## Zr (P6_3/mmc), isolated Sn solute atom
ML-r2SCAN results
heat of solution from its element: -1.29 eV

## W (Pm-3n), isolated Ba solute atom
ML-r2SCAN results
heat of solution from its element: 7.35 eV

## Cr (Im-3m), dilute Nb solute
ML-r2SCAN results
heat of solution from its element: 0.77 eV

## Nb, isolated Al solute atom
ML-r2SCAN results
heat of solution from its element: -0.75 eV

## Al (P6_3/mmc), isolated Ag solute atom
ML-r2SCAN results
heat of solution from its element: 0.28 eV

## Y (P63/mmc), dilute Ga solute
ML-r2SCAN results
heat of solution from its element: -0.95 eV

## Au, isolated Nb solute atom
ML-r2SCAN results
heat of solution from its element: 0.14 eV

## Bi (R-3m), isolated Co solute atom
ML-r²SCAN+rVV10 results
heat of solution from its element: 2.28 eV

## Cu, isolated Ga solute atom
ML-r2SCAN results
heat of solution from its element: -0.45 eV

## Ag, isolated Rh solute atom
ML-r2SCAN results
heat of solution from its element: 0.75 eV

## face-centered tetragonal In, isolated Sb solute atom
ML-r2SCAN results
heat of solution from its element: 0.38 eV

## Ta (Im-3m), dilute W solute
ML-r2SCAN results
heat of solution from its element: -0.17 eV